Estimates for ideal, clean interfaces

Calculations on a PdCoO2 (01-15) (R-3m)/BaHCl (001) (P4/nmm) stack with ML-r²SCAN+rVV10 (remark: this method failed a lab check: work of separation) yield a separation work of 0.7 J m⁻².
Calculations on a MoP (10-10) (P-6m2)/ScAl3 (100) (Pm-3m) stack with ML-r²SCAN+rVV10 yield a separation work of 2.7 J m⁻².
With ML-r²SCAN+rVV10, we obtain for a PtS (101) (P42/mmc)/Li2CeP2 (0001) (P-3m1) stack a separation work of 1 J m⁻².
With ML-r²SCAN+rVV10, we obtain for a CaSc2O4 (100) (Pnma)/MoTe2 (0001) (P63/mmc) stack a separation work of 0.4 J m⁻².
With ML-r²SCAN+rVV10, we obtain for the Al (111)/C-terminated WC (0001) interface (remark: this method has passed no lab check, and failed one on pairs that react) an ideal work of separation (W_sep) of 5.7 J m⁻².
With ML-r²SCAN+rVV10, we obtain for Pm-3m NdZn(100) on R-3c LaAlO3(10-14) (remark: this method failed a lab check: work of separation) a separation work of 1.7 J m⁻².
Calculations on Pm-3m MgAu(110) on Pm-3m ScRh3(110) with ML-r²SCAN+rVV10 yield a separation work of 3 J m⁻².
Calculations on a Mo3Si (110) (Pm-3n)/Ag2BaSnSe4 (001) (I222) stack with ML-r²SCAN+rVV10 (remark: this method failed a lab check: work of separation) yield a separation work of 2.4 J m⁻².
Calculations on P-4m2 AlInP2(001) [zincblende (100)] on Fd-3m ZnAl2O4(100) with ML-r²SCAN+rVV10 yield a separation work of 1.9 J m⁻².
Calculations on a BaPd (111) (Cmcm)/Ba3SiO5 (112) (I4/mcm) stack with ML-r²SCAN+rVV10 (remark: this method failed a lab check: work of separation) yield a separation work of 1 J m⁻².
Calculations on P63/mmc Nb2GaC(0001) on P-421m AgYTe2(101) with ML-r²SCAN+rVV10 (remark: this method failed a lab check: work of separation) yield a separation work of 2.2 J m⁻².
With ML-r²SCAN+rVV10, we obtain for an Au (111) (Fm-3m)/ScGe (001) (Cmcm) stack a separation work of 2.3 J m⁻².
Calculations on a La2O3 (0001) (P-3m1)/CaO (100) (Fm-3m) stack with ML-r²SCAN+rVV10 yield a separation work of 1 J m⁻².
Calculations on Fm-3m GdSb(100) on Pnnm OsAs2(101) with ML-r²SCAN+rVV10 (remark: this method failed a lab check: work of separation) yield a separation work of 2 J m⁻².
With ML-r²SCAN+rVV10, we obtain for Fm-3m RbBr(100) on Pca21 ZrO2(100) a separation work of 0.5 J m⁻².
With ML-r²SCAN+rVV10, we obtain for a W (100) (Im-3m)/Rh (100) (Fm-3m) stack a separation work of 5.9 J m⁻².
With ML-r²SCAN+rVV10, we obtain for Cmcm Pd3Te2(110) on P63/mmc Pt2Si3(0001) a separation work of 2.3 J m⁻².
With ML-r²SCAN+rVV10, we obtain for a ZrB12 (100) (Fm-3m)/Zr3GeO8 (001) (I-42m) stack (remark: this method failed a lab check: work of separation) a separation work of 2.4 J m⁻².
Calculations on a Pd2B (101) (Pnnm)/TaN (10-10) (P-62m) stack with ML-r²SCAN+rVV10 yield a separation work of 3.9 J m⁻².
With ML-r²SCAN+rVV10, we obtain for a V (100) (Im-3m)/SrNb4O6 (001) (P4/mmm) stack a separation work of 3.5 J m⁻².
Calculations on a BaTiO3 (100) (Amm2)/La2O2S (01-11) (P-3m1) stack with ML-r²SCAN+rVV10 yield a separation work of 1.5 J m⁻².
With ML-r²SCAN+rVV10, we obtain for a Li2Te (111) (Fm-3m)/SrMg2As2 (10-11) (P-3m1) stack a separation work of 0.7 J m⁻².
Calculations on a CrB (021) (Cmcm)/MoO2 (100) (P21/c) stack with ML-r²SCAN+rVV10 yield a separation work of 3.2 J m⁻².
With ML-r²SCAN+rVV10, we obtain for a Cu2S (101) (P43212)/CaMg2Sb2 (0001) (P-3m1) stack a separation work of 0.7 J m⁻².
With ML-r²SCAN+rVV10, we obtain for Nb(110) on C(001) (diamond structure) (remark: this method failed its lab check) an ideal work of separation (W_sep) of 4.3 J m⁻².
Calculations on Fm-3m Al(110) on P-31m Ta2N(10-10) with ML-r²SCAN+rVV10 yield a separation work of 3.3 J m⁻².
With ML-r²SCAN+rVV10, we obtain for a K3AuO (110) (Pm-3m)/YAlO3 (100) (Pnma) stack a separation work of 1.4 J m⁻².
Calculations on a Th3Sb4 (110) (I-43d)/Si3Ge (112) (P-4m2) [diamond structure (110)] stack with ML-r²SCAN+rVV10 yield a separation work of 1.7 J m⁻².
Calculations on a Fe (100) (Im-3m)/SrMg2As2 (10-11) (P-3m1) stack with ML-r²SCAN+rVV10 (remark: this method failed a lab check: work of separation) yield a separation work of 1.3 J m⁻².
Calculations on an YNi2 (110) (Fd-3m)/ZrRh3 (111) (Pm-3m) stack with ML-r²SCAN+rVV10 yield a separation work of 4.2 J m⁻².
With ML-r²SCAN+rVV10, we obtain for a PrOBr (001) (P4/nmm)/CaMoO4 (001) (I41/a) stack a separation work of 0.3 J m⁻².
Calculations on a ThN (110) (Fm-3m)/AlSb (100) (F-43m) stack with ML-r²SCAN+rVV10 (remark: this method failed a lab check: work of separation) yield a separation work of 2 J m⁻².